Q: What does ML-r²SCAN with HSE06's shift give for amorphous Hf$_{0.77}$Si$_{0.2}$B$_{0.03}$O$_{x}$ (remark: a learned potential made the glass; this method failed a lab check)?
A: The predicted optical gap E$_{opt}$ from Tauc extrapolation is 5.66 eV.

Q: What does ML-r²SCAN with HSE06's shift give for amorphous Hf$_{0.31}$Zr$_{0.25}$Sr$_{0.22}$Al$_{0.22}$O$_{1.67}$ (remark: a learned potential made the glass; this method failed a lab check)?
A: The predicted optical gap E$_{opt}$ from Tauc extrapolation is 5.46 eV.

Q: What does ML-r²SCAN with HSE06's shift give for amorphous 52.4B₂O₃·41.3SiO₂·6.3Al₂O₃ (remark: a learned potential made the glass; this method failed a lab check)?
A: The predicted optical gap E$_{opt}$ from Tauc extrapolation is 7.83 eV.

Q: What does ML-r²SCAN with HSE06's shift give for amorphous In$_{0.84}$Si$_{0.09}$Sn$_{0.04}$W$_{0.03}$O$_{x}$ (remark: a learned potential made the glass; this method failed a lab check)?
A: The predicted optical gap E$_{opt}$ from Tauc extrapolation is 2.50 eV.

Q: What does ML-r²SCAN with HSE06's shift give for amorphous Ta$_{0.45}$Al$_{0.41}$Hf$_{0.14}$O$_{2.02}$ (remark: a learned potential made the glass; this method failed a lab check)?
A: The predicted optical gap E$_{opt}$ from Tauc extrapolation is 4.90 eV.

Q: What does ML-r²SCAN with HSE06's shift give for amorphous Te$_{0.48}$Se$_{0.23}$Ge$_{0.17}$Ag$_{0.12}$ (remark: a learned potential made the glass; this method failed a lab check)?
A: The predicted optical gap E$_{opt}$ from Tauc extrapolation is 0.54 eV.

Q: What does ML-r²SCAN with HSE06's shift give for amorphous AlYO$_{x}$ (Al:Y = 51:49) (remark: a learned potential made the glass; this method failed a lab check)?
A: The predicted optical gap E$_{opt}$ from Tauc extrapolation is 5.66 eV.

Q: What does ML-r²SCAN with HSE06's shift give for amorphous Nb$_{0.76}$Si$_{0.13}$Ba$_{0.11}$O$_{x}$ (remark: a learned potential made the glass; this method failed a lab check)?
A: The predicted optical gap E$_{opt}$ from Tauc extrapolation is 4.28 eV.

Q: What does ML-r²SCAN with HSE06's shift give for amorphous Hf$_{0.66}$Sr$_{0.2}$Ta$_{0.14}$O$_{1.87}$ (remark: a learned potential made the glass; this method failed a lab check)?
A: The predicted optical gap E$_{opt}$ from Tauc extrapolation is 5.25 eV.

Q: What does ML-r²SCAN with HSE06's shift give for amorphous Ca$_{0.68}$Ta$_{0.23}$Nb$_{0.09}$O$_{1.48}$ (remark: a learned potential made the glass; this method failed a lab check)?
A: The predicted optical gap E$_{opt}$ from Tauc extrapolation is 4.88 eV.

Task: estimate the ML-r²SCAN with HSE06's shift result for amorphous As33Ge35Te32 (remark: a learned potential made the glass; this method failed a lab check).
Answer: predicted optical gap E$_{opt}$ from Tauc extrapolation 0.47 eV

Q: What does ML-r²SCAN with HSE06's shift give for amorphous As$_{0.54}$Ge$_{0.22}$Se$_{0.16}$Te$_{0.08}$ (remark: a learned potential made the glass; this method failed a lab check)?
A: The predicted optical gap E$_{opt}$ from Tauc extrapolation is 0.76 eV.

Task: estimate the ML-r²SCAN with HSE06's shift result for amorphous Si3Se88S9 (remark: a learned potential made the glass; this method failed a lab check).
Answer: predicted optical gap E$_{opt}$ from Tauc extrapolation 1.52 eV

Task: estimate the ML-r²SCAN with HSE06's shift result for amorphous Ti$_{0.66}$Hf$_{0.23}$B$_{0.11}$O$_{1.94}$ (remark: a learned potential made the glass; this method failed a lab check).
Answer: predicted optical gap E$_{opt}$ from Tauc extrapolation 4.11 eV

Q: What does ML-r²SCAN with HSE06's shift give for amorphous Zn$_{0.56}$Si$_{0.19}$W$_{0.19}$In$_{0.06}$O$_{1.6}$ (remark: a learned potential made the glass; this method failed a lab check)?
A: The predicted optical gap E$_{opt}$ from Tauc extrapolation is 4.06 eV.

Q: What does ML-r²SCAN with HSE06's shift give for amorphous LaAlO$_{x}$ (La:Al = 77:23) (remark: a learned potential made the glass; this method failed a lab check)?
A: The predicted optical gap E$_{opt}$ from Tauc extrapolation is 5.17 eV.